Machine-learning estimates, not calculations

{"formula": "Ta2Se3(10-1) [P21/m] on La2O2S(0001) [P-3m1]", "xc": "ML-estimated r2SCAN+rVV10", "remark": "this method failed a lab check: work of separation", "work of separation [J/m²]": 0.72}
{"formula": "P-3m1 Ag2F(10-10) on Fm-3m Ag(110)", "xc": "ML-estimated r2SCAN+rVV10", "work of separation [J/m²]": 1.66}
{"formula": "HfN(100) [Fm-3m] on Cu3NbS4(110) [P-43m]", "xc": "ML-estimated r2SCAN+rVV10", "remark": "this method failed a lab check: work of separation", "work of separation [J/m²]": 1.21}
{"formula": "BaSnO3(110) [Pm-3m] on Cs2TeCl6(110) [Fm-3m]", "xc": "ML-estimated r2SCAN+rVV10", "work of separation [J/m²]": 0.78}
{"formula": "Mo2N(101) [I41/amd] on Ga(100) [Cmce]", "xc": "ML-estimated r2SCAN+rVV10", "work of separation [J/m²]": 3.69}
{"formula": "NiAl(110) [Pm-3m] on SiO2(10-10) [P3221]", "xc": "ML-estimated r2SCAN+rVV10", "remark": "this method failed a lab check: work of separation", "work of separation [J/m²]": 2.3}
{"formula": "CuBS2(101) [I-42d] on Sr3Sn2O7(100) [Cmcm]", "xc": "ML-estimated r2SCAN+rVV10", "work of separation [J/m²]": 0.83}
{"formula": "Cu(001)/Ta2Si(101) stack", "xc": "ML-estimated r2SCAN+rVV10", "remark": "this method has passed no lab check, and failed one on pairs that react", "work of separation [J/m²]": 3.74}
{"formula": "Zn(0001) [P63/mmc] on Hf2Si(211) [I4/mcm]", "xc": "ML-estimated r2SCAN+rVV10", "work of separation [J/m²]": 2.5}
{"formula": "RbHoO2(10-14) [R-3m] on WSe2(0001) [P63/mmc]", "xc": "ML-estimated r2SCAN+rVV10", "work of separation [J/m²]": 0.41}
{"formula": "Fm-3m YP(100) on I4/mmm Pt2Si(101)", "xc": "ML-estimated r2SCAN+rVV10", "work of separation [J/m²]": 1.9}
{"formula": "LaSn3(111) [Pm-3m] on Ba5Nb4O15(0001) [P-3m1]", "xc": "ML-estimated r2SCAN+rVV10", "remark": "this method failed a lab check: work of separation", "work of separation [J/m²]": 0.59}
{"formula": "HoTl(100) [Pm-3m] on Zn(0001) [P63/mmc]", "xc": "ML-estimated r2SCAN+rVV10", "work of separation [J/m²]": 2.13}
{"formula": "MgV2O6(001) [C2/m] on GaS(0001) [P63/mmc]", "xc": "ML-estimated r2SCAN+rVV10", "work of separation [J/m²]": 0.22}
{"formula": "ThRh3(100) [Pm-3m] on HfH2(101) [I4/mmm]", "xc": "ML-estimated r2SCAN+rVV10", "work of separation [J/m²]": 4.32}
{"formula": "Na2S(111) [Fm-3m] on CdO(100) [Fm-3m]", "xc": "ML-estimated r2SCAN+rVV10", "work of separation [J/m²]": 0.48}
{"formula": "ZnRh2O4(110) [Fd-3m] on Ag3PO4(110) [P-43n]", "xc": "ML-estimated r2SCAN+rVV10", "work of separation [J/m²]": 1.62}
{"formula": "BiTi8O7(010) [Cmmm] on ZrIr3(100) [Pm-3m]", "xc": "ML-estimated r2SCAN+rVV10", "work of separation [J/m²]": 3.78}
{"formula": "F-43m CuI(100) on R-3m LiRhO2(10-14)", "xc": "ML-estimated r2SCAN+rVV10", "work of separation [J/m²]": 0.81}
{"formula": "Al(100) [Fm-3m] on PtGe(011) [Pnma]", "xc": "ML-estimated r2SCAN+rVV10", "work of separation [J/m²]": 2.19}
{"formula": "ThIr5(0001) [P6/mmm] on MoB2(10-14) [R-3m]", "xc": "ML-estimated r2SCAN+rVV10", "work of separation [J/m²]": 4.36}
{"formula": "Cu(111)/Ti-terminated Ti2GaC(0001) stack", "xc": "ML-estimated r2SCAN+rVV10", "remark": "this method has passed no lab check, and failed one on pairs that react", "work of separation [J/m²]": 4.17}
{"formula": "VH2(111) [Fm-3m] on BaAg2(011) [Imma]", "xc": "ML-estimated r2SCAN+rVV10", "work of separation [J/m²]": 1.16}
{"formula": "ZrRh3(100) [Pm-3m] on Ge(100) [Fd-3m]", "xc": "ML-estimated r2SCAN+rVV10", "remark": "this method failed a lab check: work of separation", "work of separation [J/m²]": 4.39}
{"formula": "CoAl(100) [Pm-3m] on TiB2(10-12) [P6/mmm]", "xc": "ML-estimated r2SCAN+rVV10", "work of separation [J/m²]": 5.81}
{"formula": "Ce(001)/VSi-terminated V3Si(001) stack", "xc": "ML-estimated r2SCAN+rVV10", "remark": "this method has passed no lab check, and failed one on pairs that react", "work of separation [J/m²]": 3.07}
{"formula": "CuAl2(211) [I4/mcm] on SmRh(100) [Pm-3m]", "xc": "ML-estimated r2SCAN+rVV10", "work of separation [J/m²]": 4}
{"formula": "TiAl3(001) [I4/mmm] on Ta2B(101) [I4/mcm]", "xc": "ML-estimated r2SCAN+rVV10", "work of separation [J/m²]": 4.18}
{"formula": "WSi2(001) [I4/mmm] on VIr3(111) [Pm-3m]", "xc": "ML-estimated r2SCAN+rVV10", "work of separation [J/m²]": 4.72}
{"formula": "Al(111) [Fm-3m] on SbI3(10-11) [R-3]", "xc": "ML-estimated r2SCAN+rVV10", "remark": "this method failed a lab check: work of separation", "work of separation [J/m²]": 0.72}
{"formula": "Cr(110) on SnO2(101) (rutile structure)", "xc": "ML-estimated r2SCAN+rVV10", "remark": "this method failed a lab check: a work of adhesion's change between two substrates", "work of separation [J/m²]": 3.74}
{"formula": "Li(110) [Im-3m] on Cu(110) [Fm-3m]", "xc": "ML-estimated r2SCAN+rVV10", "work of separation [J/m²]": 2.21}